# ML estimates (not simulated directly)

GaAs1−xSbx (x = 0.5)/In0.25Al0.125Ga0.625As interface, pseudomorphic on InP(001); ML-HSE06 + SOC; estimated band gap of the first layer: 0.73 eV
Sc2SiSb (space group Cmcm); ML-r²SCAN; ε″(633 nm): 16.1
Li2Mg3TiO6 (space group C2/m); ML-r2SCAN + SOC; r2SCAN gap with SOC: 3.65 eV
La5PdSn2 (space group Pbam); ML-r²SCAN; minimum unscreened plasma energy over polarizations: 1.35 eV
Al5As3S3 (space group Pmm2); ML-r2SCAN+rVV10 and r2SCAN; polaron mass for holes: 1.17 m₀
Cs2SnS3 (space group C2/m), point defect Cs_S; ML-HSE (remark: further charges may be stable); (+/0) charge transition level below the CBM: 1.24 eV
MnSn2CrTe5 (space group Cmc2_1); ML-r2SCAN+rVV10; largest local spin moment inside an integration sphere: 3.97 Bohr magnetons
Ca3MnO4 (space group R-3m); ML-r²SCAN; m_h* (ab plane): 8.7 m₀
HfNi4Zn (space group F-43m); ML-r2SCAN+rVV10; magnetic moment per atom: 0.000 μ_B/atom
Ba3Sc6MnSe13 (space group Cmc2_1), temperature: 300 K; ML-r2SCAN+rVV10; κ_lat (grain size 100 nm): 1.02 W/(m K)
La6V2OBr (space group Fm-3m); ML-r2SCAN+rVV10; N(E_F): 0.78 per eV per atom
Ca8As3Se5 (space group R-3m); ML-r²SCAN; absorptive part of the interband relative permittivity at 2 eV: 0.553